Crystal  Symmetry  Method  Electron effective mass [m_e]
triclinic V4MgO8  P-1  ML-r2SCAN+U  4.8